Surrogate-model predictions

I4/mmm NbPd3(101) on P63/m Si3N4(10-10)
functional: estimated r2SCAN+rVV10
remark: this method failed a lab check: work of separation
work of separation per unit area: 3.5 J m⁻²

Pm-3m ErMg(100) on Pbam Ru5Si3(010)
functional: estimated r2SCAN+rVV10
work of separation per unit area: 3.9 J m⁻²

La2Zr2O7 (110) on top of InAs (110)
functional: estimated r2SCAN+rVV10
work of separation per unit area: 0.5 J m⁻²

CaTi2O4 (001) on top of MoP (10-10)
functional: estimated r2SCAN+rVV10
work of separation per unit area: 1.9 J m⁻²

trigonal Si3N4 (10-10) on top of AlGaAs2 (100) [zincblende (110)]
functional: estimated r2SCAN+rVV10
work of separation per unit area: 2.2 J m⁻²

CuAu (110) on top of Mg3NF3 (100)
functional: estimated r2SCAN+rVV10
remark: this method failed a lab check: work of separation
work of separation per unit area: 1.1 J m⁻²

hexagonal NbN (10-10) on top of SrS2 (001)
functional: estimated r2SCAN+rVV10
remark: this method failed a lab check: work of separation
work of separation per unit area: 0.5 J m⁻²

LiI (100) on top of BiOF (001)
functional: estimated r2SCAN+rVV10
work of separation per unit area: 0.5 J m⁻²

CoPt (001) on top of InS (100)
functional: estimated r2SCAN+rVV10
remark: this method failed a lab check: work of separation
work of separation per unit area: 2.7 J m⁻²

P63/mmc Cd(0001) on P4132 Ta3Al2C(100)
functional: estimated r2SCAN+rVV10
work of separation per unit area: 2.3 J m⁻²

HfTe3 (001) on top of Zr3Te (100)
functional: estimated r2SCAN+rVV10
work of separation per unit area: 2.1 J m⁻²

body-centered cubic W (110) on top of AlP (110)
functional: estimated r2SCAN+rVV10
remark: this method failed a lab check: work of separation
work of separation per unit area: 2.9 J m⁻²

GaSb (100) on top of PbSe (100)
functional: estimated r2SCAN+rVV10
work of separation per unit area: 0.7 J m⁻²

Pn-3m SiC2N4(110) on F-43m ZnS(110)
functional: estimated r2SCAN+rVV10
work of separation per unit area: 0.3 J m⁻²

CoAl (110) on top of Cu2O (111)
functional: estimated r2SCAN+rVV10
remark: this method failed a lab check: a work of adhesion's change between two substrates
interface separation energy: 2.4 J m⁻²

YMg (111) on top of InSe (0001) (P63/mmc)
functional: estimated r2SCAN+rVV10
remark: this method failed a lab check: work of separation
work of separation per unit area: 2.3 J m⁻²